Machine-learning estimates, not calculations

1. GeO2, Ca_Ge bound to a nearest-neighbour Ge vacancy, q = -6, rutile: ML-estimated HSE06 diffusion barrier 2.47 eV
2. 4H-SiC in P63mc, Sn_Si substitution paired with a cobalt interstitial: ML-predicted HSE06 binding energy (positive if they attract) (Sn_Si(0) + Co_i(0) → Sn_Si–Co_i(0)) 0.13 eV
3. Hf0.5Zr0.5O2 in hafnia's polar orthorhombic form, with Hf and Zr in alternate (001) planes, Ti_Hf substitution beside Ca substituting for Hf: ML-estimated HSE06 energy released by the reaction Ca_Hf(-2) + Ti_Hf(-1) → Ca_Hf–Ti_Hf(-3) -0.22 eV
4. cubic Sc2O3 in Ia-3, complex of Ag on the Sc sublattice and Ga occupying one Sc site at nearest-neighbour separation: estimated HSE06 binding energy of the +1 complex 0.48 eV